# Output of a DFT surrogate for possibly hypothetical materials

Calculations on V on Ga's site in AuGaSe2 (I-42m) with ML-r²SCAN+rVV10 with HSE06 band edges (remark: further charges may be stable) yield an acceptor ionization energy (0/-1) of 1.57 eV.
With ML-DD-RSH-CAM, we obtain for the point defect N_S in Sc2TeS2 (Fdd2) (remark: further charges may be stable) an acceptor ionization energy (0/-1) of 0.01 eV.
Calculations on a-(SiO2)0.601(Al2O3)0.245(Sc2O3)0.154 with an ML model of a learned potential yield a volumetric mass density of 2.72 g/cm³.
Calculations on a (21-30) slab of Lu5Pd3 (P63/mcm) with ML-r2SCAN yield a workfunction of 3.32 eV.
With ML-HSE06 + spin-orbit coupling, we obtain for Ga0.25Al0.75As/In0.6875Ga0.3125As0.5P0.5, coherently strained to (110)-oriented GaP (remark: this method failed a lab check) a CBO (second layer relative to the first layer) of -0.19 eV.
With ML-r²SCAN+rVV10, we obtain for cubic ScNiSb(110) on top of marcasite-type OsSb2(110) (remark: this method failed a lab check) a work per unit area to separate the interface into two free surfaces of 1.99 J m⁻².
With ML-r2SCAN, we obtain for a dilute Al solute in columbium (Nb) an enthalpy of solution from the pure element of -0.75 eV.
Calculations on Nb5Co2B2C (P-62m) with ML-r2SCAN yield a room-temperature resistivity of 89 micro-ohm cm.
Calculations on Ba3Zr5Ni2O15 (R-3) (at 300 K) with ML-r²SCAN+rVV10 yield a κL (isotopically pure) of 4.0 W/m·K.
Calculations on KBiTiO4 (P2/c) with ML-HSE06 yield a predicted energy gap of 4.19 eV.
Calculations on YPtNi2 (I4/mmm) with ML-r2SCAN yield a predicted energy gap of 0.00 eV.
With ML-r2SCAN, we obtain for a (010) slab of Mg5MnPt6 (Immm) a workfunction of 4.33 eV.
With ML-r2SCAN, we obtain for a dilute Ti solute in elemental tin (Sn) (I41/amd) an enthalpy of solution from the pure element of 0.63 eV.
With ML-r2SCAN, we obtain for the V3Rh/InP(001) interface an interface energy E_int of 0.30 J m⁻².
Calculations on Ta4NbB6 (Cmmm) with ML-r2SCAN yield a Drude plasma frequency of 5.15 eV.
Calculations on Fm-3m Be2C(111) on P42/mnm SnO2(100), fit 2 with ML-r²SCAN+rVV10 (remark: this method failed a lab check) yield a work per unit area to separate the interface into two free surfaces of 1.43 J m⁻².
Calculations on a (101) slab of CaSiAs2S6 (P1) (from the bulk band edges) with ML-r2SCAN yield an ionisation energy of 6.16 eV.
Calculations on C4H5N3BrCl (P-1) with ML-r²SCAN+rVV10 yield a hole eff. mass of 5.9 m_e.
Calculations on a (010) slab of Sr3LiZnGa2As3S3 (P1) with ML-r2SCAN yield a γ_surf of 0.60 J m⁻².
With ML-r²SCAN+rVV10, we obtain for F-43m AlP(110) on P-6m2 WN(0001), fit 2 (remark: this method failed a lab check) a work per unit area to separate the interface into two free surfaces of 3.64 J m⁻².
With ML-HSE06, we obtain for lithium yttrium tetrafluoride (LiYF4) (C2/c) a high-frequency dielectric constant ε∞ of 2.19.
Calculations on Ca18NiGe8O36 (C2/m) with ML-r2SCAN yield a static εr of 18.3.
With ML-r2SCAN, we obtain for Cr3Ni3C (Fd-3m) (remark: without LO-TO splitting) a highest-frequency Γ mode without LO–TO splitting of 667 cm-1.
Calculations on Sr and Sb on each other's sites in Sr2SbN3 (C2/c) (charge: 0) with ML-r2SCAN yield an energy cost of swapping two nearby atoms of 3.54 eV.
With ML-r2SCAN, we obtain for a (0001) slab of Zr3V2Ge3 (P63/mcm) a workfunction of 3.70 eV.
With ML-r2SCAN, we obtain for BaMg2S3 (Cmcm) a high-frequency dielectric constant ε∞ (r2SCAN) of 4.56.
With ML-r2SCAN, we obtain for a (20-1) slab of C8H14O10S2 (P21) a γ_surf of 0.14 J m⁻².
With ML-r²SCAN, quasi-harmonic to first order, we obtain for Sr30As10C2N3 (P2) a r²SCAN orientation-averaged coefficient of linear thermal expansion at room temperature of 15.2 ppm/°C.
Calculations on In0.0625Ga0.9375As0.125P0.875/GaSb0.1875P0.8125, coherently strained to (001)-oriented AlP0.875Sb0.125 with ML-HSE06 + spin-orbit coupling (remark: this method failed a lab check) yield a VBO (first layer relative to the second layer) of -0.33 eV.
Calculations on amorphous Co64Ta36 with ML-r2SCAN (remark: a learned potential made the glass; the modulus is about 15% above a fully relaxed glass's) yield an E-modulus of 168 GPa.
With ML-r²SCAN+U+rVV10, we obtain for Rb2WBr6 (C2/m) a ΔHf of -1.27 eV/atom.
With ML-r2SCAN, we obtain for crystalline Ti3NbC4 deposited on a-ZrO2, interfacial oxygen 4.5 nm⁻² (remark: a learned potential made the glass) an unrelaxed work of separation of 3.94 J m⁻².